Calculated results with some random noise added

crystal  space group  case  method  remark  result
monoclinic ZrO2  P21/c  Al on Zr's site next to Ge on Zr's site  approximate hybrid DFT (HSE06)  -  binding energy of the complex for neutral pair from neutral constituents (energy released on pairing) 0.7 eV
2H-moly disulfide  P63/mmc  Se–C defect pair (Se_S–C_S)  approximate hybrid DFT (HSE06)  C_S–Se_S(-1) has its parts in two layers  binding energy of the complex for C_S^1- + Se_S^0 → (C_S–Se_S)^1- (energy released on pairing) 0.32 eV
orthorhombic hafnium(IV) oxide  Pca21  Ti–Al defect pair (Ti_Hf–Al_Hf)  approximate hybrid DFT (HSE06)  Al_Hf–Ti_Hf(-8) may not be converged; some electrons of Al_Hf–Ti_Hf(-8) may be the host's own  binding energy of the complex for Al_Hf^1- + Ti_Hf^2- + 5 e⁻ → (Al_Hf–Ti_Hf)^8- (energy released on pairing) 0.11 eV
ZB indium monophosphide  -  S–S defect pair (S_P–S_P)  approximate hybrid DFT (HSE06)  -  binding energy of the complex for neutral pair from neutral constituents (energy released on pairing) -0.35 eV
monoclinic hafnium zirconate  Pc  Sc–La defect pair (Sc_Hf–La_Zr), atomically ordered alloy  approximate hybrid DFT (HSE06)  the host may rearrange around La_Zr–Sc_Hf(+1); the host may rearrange around La_Zr(+1)  binding energy of the complex for La_Zr^1+ + Sc_Hf^0 → (La_Zr–Sc_Hf)^1+ (energy released on pairing) 1.25 eV
alpha-aluminum(III) oxide  -  Ti–F defect pair (Ti_Al–F_O)  approximate hybrid DFT (HSE06)  -  binding energy of the complex for F_O^1+ + Ti_Al^1- → (F_O–Ti_Al)^0 (energy released on pairing) 0.76 eV
diamond cubic Si  Fd-3m  Zn on Si's site next to interstitial Na  approximate hybrid DFT (HSE06)  -  binding energy of the complex for neutral pair from neutral constituents (energy released on pairing) 1.78 eV
hexagonal gallium mononitride  -  vacancy–F defect pair (v_Ga–F_N)  approximate hybrid DFT (HSE06)  -  binding energy of the complex for F_N^2+ + v_Ga^1- → (F_N–v_Ga)^1+ (energy released on pairing) 2.81 eV
BN  F-43m  Mg on B's site next to a vacancy of B  approximate hybrid DFT (HSE06)  Mg_B–v_B can rearrange into a lower defect  binding energy of the complex for Mg_B^1- + v_B^0 → (Mg_B–v_B)^1- (energy released on pairing) 0.18 eV
InGaZnO4  P2/m  N on O's site next to Si on Ga's site, an ordered alloy  approximate hybrid DFT (HSE06)  -  binding energy of the complex for E_F at midgap (energy released on pairing) -0.24 eV
beta-Ga2O3  C2/m  Ca on Ga's site next to Hf on Ga's site  approximate hybrid DFT (HSE06)  -  binding energy of the complex for neutral pair from neutral constituents (energy released on pairing) 3.8 eV
4H-SiC  P63mc  S on C's site next to Si on C's site  approximate hybrid DFT (HSE06)  -  binding energy of the complex for neutral pair from neutral constituents (energy released on pairing) 0.01 eV
α-quartz silicon(IV) oxide  P3221  K–S defect pair (K_i–S_O)  approximate hybrid DFT (HSE06)  the host may rearrange around S_O–K_i(0)  binding energy of the complex for neutral pair from neutral constituents (energy released on pairing) 1.16 eV
wurtzite aluminium nitride  P63mc  vacancy–Zn defect pair (v_N–Zn_Al)  approximate hybrid DFT (HSE06)  -  binding energy of the complex for Zn_Al^1- + v_N^0 → (Zn_Al–v_N)^1- (energy released on pairing) 1.07 eV
rhombohedral LaAlO3  R-3c  vacancy of La next to a vacancy of O  approximate hybrid DFT (HSE06)  -  binding energy of the complex for E_F at the CBM (energy released on pairing) -0.47 eV
bixbyite diindium trioxide  -  Si–C defect pair (Si_In–C_O)  approximate hybrid DFT (HSE06)  C_O–Si_In(+3) has rearranged away from the named sites  binding energy of the complex for E_F at the CBM (energy released on pairing) 1.53 eV
diamond-cubic Ge  Fd-3m  Si on Ge's site next to interstitial O  approximate hybrid DFT (HSE06)  -  binding energy of the complex for neutral pair from neutral constituents (energy released on pairing) 0.92 eV
zinc-blende gallium monoarsenide  F-43m  Sn–B defect pair (Sn_Ga–B_Ga)  approximate hybrid DFT (HSE06)  -  binding energy of the complex for neutral pair from neutral constituents (energy released on pairing) 0.37 eV
quartz-type germanium(IV) oxide  -  Y–Y defect pair (Y_Ge–Y_Ge)  approximate hybrid DFT (HSE06)  Y_Ge–Y_Ge(-2) has rearranged away from the named sites; Y_Ge can rearrange into a lower defect  binding energy of the complex for Y_Ge^1- + Y_Ge^1- → (Y_Ge–Y_Ge)^2- (energy released on pairing) -0.07 eV